Values estimated by a neural network for real and hypothetical materials (not calculations):

With ML-r²SCAN, we obtain for the crystalline Si3ZrC4–a-Al2O3 interface, with 4.5 O/nm² at the interface (remark: a learned potential made the glass; this method failed a lab check) an effective work function of 3.96 eV. With ML-r²SCAN, we obtain for the Sc3Ba–a-Al2O3 interface (remark: a learned potential made the glass; this method failed a lab check) an effective work function of 3.22 eV. With ML-r²SCAN, we obtain for Ir3Ru on amorphous HfO2 with 7 O/nm² between them (remark: a learned potential made the glass; this method failed a lab check) an effective work function of 5.87 eV. Calculations on the OsZr–a-ZrO2 interface with ML-r²SCAN (remark: a learned potential made the glass; this method failed a lab check) yield an effective work function of 3.75 eV. With ML-r²SCAN, we obtain for ZrMg on amorphous HfO2 (remark: a learned potential made the glass; this method failed a lab check) an effective work function of 3.34 eV. Calculations on SbSr on amorphous Al2O3 with ML-r²SCAN (remark: a learned potential made the glass; this method failed a lab check) yield an effective work function of 3.49 eV. With ML-r²SCAN, we obtain for the Nb3Hf–a-ZrO2 interface, with 2 O/nm² at the interface (remark: a learned potential made the glass; this method failed a lab check) an effective work function of 3.77 eV. With ML-r²SCAN, we obtain for the crystalline Cu3Ta–a-Al2O3 interface, with 4.5 O/nm² at the interface (remark: a learned potential made the glass; this method failed a lab check) an effective work function of 4.63 eV.